InSe(0001) (P-6m2)/SrTiO3(100) interface by ML-r2SCAN+rVV10 with HSE06 band edges -> valence band lineup (InSe measured from SrTiO3) 1.2 eV
Pna21 BeSiN2(010) on P63/mmc WSe2(0001) by ML-r2SCAN+rVV10 with HSE06 band edges -> valence band lineup (BeSiN2 measured from WSe2) -2.3 eV
hexagonal CuAlO2(10-10)/BaTe3(101) interface by ML-r2SCAN+rVV10 with HSE06 band edges -> valence band lineup (CuAlO2 measured from BaTe3) -0.9 eV
I4/mmm PbF4(001) on P63/mmc WSe2(0001) by ML-r2SCAN+rVV10 with HSE06 band edges -> valence band lineup (PbF4 measured from WSe2) -3.7 eV
InP(110)/CaSe(100) interface by ML-r2SCAN+rVV10 with HSE06 band edges -> valence band lineup (InP measured from CaSe) 0.4 eV
K3As(0001)/SnO(001) interface by ML-r2SCAN+rVV10 with HSE06 band edges -> valence band lineup (K3As measured from SnO) 0.2 eV
R-3m CdCN2(01-12) on Cmc21 ZrGeTe4(010) by ML-r2SCAN+rVV10 with HSE06 band edges -> valence band lineup (CdCN2 measured from ZrGeTe4) -0.8 eV
NdScO3(001)/BiOF(001) interface by ML-r2SCAN+rVV10 with HSE06 band edges (remark: 4f levels left out) -> valence band lineup (NdScO3 measured from BiOF) 0.6 eV
BaO(100)/MoSe2(0001) interface by ML-r2SCAN+rVV10 with HSE06 band edges -> valence band lineup (BaO measured from MoSe2) 0.3 eV
CaS(100)/Al4CO4(010) interface by ML-r2SCAN+rVV10 with HSE06 band edges -> valence band lineup (CaS measured from Al4CO4) 2.0 eV
hexagonal BN(0001)/Ar(110) interface by ML-r2SCAN+rVV10 with HSE06 band edges -> valence band lineup (BN measured from Ar) 4.5 eV
SnSb2Te4(0001)/Se(10-10) interface by ML-r2SCAN+rVV10 with HSE06 band edges -> valence band lineup (SnSb2Te4 measured from Se) 0.6 eV
LiCl(100)/TiO2(112) (I41/amd) interface by ML-r2SCAN+rVV10 with HSE06 band edges -> valence band lineup (LiCl measured from TiO2) 0.5 eV
R-3 MgPSe3(0001) on P42/mnm SnO2(110) by ML-r2SCAN+rVV10 with HSE06 band edges -> valence band lineup (MgPSe3 measured from SnO2) 2.2 eV
CaCd2Sb2(0001)/TiO2(100) (P42/mnm) interface by ML-r2SCAN+rVV10 with HSE06 band edges -> valence band lineup (CaCd2Sb2 measured from TiO2) 3.3 eV
Sr2TiO4(001)/SrSe(100) interface by ML-r2SCAN+rVV10 with HSE06 band edges -> valence band lineup (Sr2TiO4 measured from SrSe) -1.1 eV
SrCN2(01-12)/MnF2(100) interface by ML-r2SCAN+rVV10 with HSE06 band edges -> valence band lineup (SrCN2 measured from MnF2) 0.6 eV
cubic C(100)/hexagonal ZnS(0001)A [4H polytype] interface by ML-r2SCAN+rVV10 with HSE06 band edges -> valence band lineup (C measured from ZnS) 0.4 eV
Ba2ZrO4(001)/Nd2S3(101) interface by ML-r2SCAN+rVV10 with HSE06 band edges (remark: 4f levels left out) -> valence band lineup (Ba2ZrO4 measured from Nd2S3) -1.1 eV
Cmcm InVO4(011) on P63/mmc MoTe2(0001) by ML-r2SCAN+rVV10 with HSE06 band edges -> valence band lineup (InVO4 measured from MoTe2) -3.4 eV
F-43m AlP(110) on I-42m Cu2CdSiTe4(103), fit 2 by ML-r2SCAN+rVV10 with HSE06 band edges -> valence band lineup (AlP measured from Cu2CdSiTe4) -1.0 eV
CdTe(100)/ZnGeO3(0001) interface by ML-r2SCAN+rVV10 with HSE06 band edges -> valence band lineup (CdTe measured from ZnGeO3) 2.4 eV
CuGaS2(101)/t-HfO2(101) interface by ML-r2SCAN+rVV10 with HSE06 band edges -> valence band lineup (CuGaS2 measured from HfO2) 3.0 eV
KYS2(10-11)/CaHCl(001) interface by ML-r2SCAN+rVV10 with HSE06 band edges -> valence band lineup (KYS2 measured from CaHCl) 1.3 eV
Sr3GeO(100)/BP(100) interface by ML-r2SCAN+rVV10 with HSE06 band edges -> valence band lineup (Sr3GeO measured from BP) 0.7 eV
CaF2(110)/KNdS2(0001) interface, lattice match 4 by ML-r2SCAN+rVV10 with HSE06 band edges (remark: 4f levels left out) -> valence band lineup (CaF2 measured from KNdS2) -4.5 eV
LiH(100)/CaF2(111) interface by ML-r2SCAN+rVV10 with HSE06 band edges -> valence band lineup (LiH measured from CaF2) 4.9 eV
Sc2O3(100)/Cu2ZnSnS4(100) interface by ML-r2SCAN+rVV10 with HSE06 band edges -> valence band lineup (Sc2O3 measured from Cu2ZnSnS4) -2.4 eV
Bi2O3(010)/hexagonal CuAlO2(10-10) interface by ML-r2SCAN+rVV10 with HSE06 band edges -> valence band lineup (Bi2O3 measured from CuAlO2) -0.5 eV
Ba3SiO5(110)/K3P(10-10) interface by ML-r2SCAN+rVV10 with HSE06 band edges -> valence band lineup (Ba3SiO5 measured from K3P) -2.1 eV
Si3Ge(112) [diamond structure (110)]/Gd2Ti2O7(100) interface by ML-r2SCAN+rVV10 with HSE06 band edges (remark: 4f levels left out) -> valence band lineup (Si3Ge measured from Gd2Ti2O7) 3.7 eV
DyNiSb(110)/trigonal SiO2(01-11) interface by ML-r2SCAN+rVV10 with HSE06 band edges (remark: 4f levels left out) -> valence band lineup (DyNiSb measured from SiO2) 4.8 eV